Estimates, from a fitted model

For each compound: ML-estimated atomic volume [Å³ per atom]; ML-estimated shear modulus [gigapascals]
Sr0.7Ca0.3Ce2CF2 is 20, 35
Mo4YSe8 is 20, 44
B2BrCdNaO6Zn2 (space group P-31c) is 14.0, 25
KBr7O2F5 is 23, 5.8
La0.92Pr0.08N0.94 is 18.6, 58
Ba2GdSbTe6 (space group Fm-3m) is 36, 18
Cu0.45Ag0.5Al0.2In0.8Te2 is 31, 17
Cr0.96Ti0.04 is 12.1, 120
Sc2MnB6 (space group Pbam) is 9.2, 190
LiNaTeH2O5 is 10.3, 31
Ag2GeH6SOF2 (space group P-1) is 12.0, 9
MgLa2BaO5 is 15.3, 63
PdNaF6 (space group R-3) is 13.0, 13
MoAsS is 17.0, 69
Ba3Al2Ge4O14 (space group P321) is 14.5, 45
C12H8Br2FeO4S8 is 15.8, 6.7
Ga2SbO4Cl7 is 25, 7.7
K2SbN is 29, 9
GaLiK2F6 is 12.7, 30
Au3FeTa4Sc2Mg6 is 18.6, 49
WVO is 11.7, 110
Al4Ge6S18 is 24, 15
RbBHN5 is 14.2, 10
AsFH5NO4Sn (space group Pnma) is 10.4, 16
Na2Cr3O10 is 14.2, 14
PdH5C2TeCl5 is 17.7, 5.0
Ge0.1Sn0.9Bi2Te4 is 32, 19
Co2Mn3Si3O12 is 10.5, 61
W2K2BrO7 (space group P-1) is 18.0, 14
V2LaClO9 is 14.8, 21
Y3W(ClO2)3 is 14.5, 52
Cs2Rb0.05K0.95AsO4 is 21, 13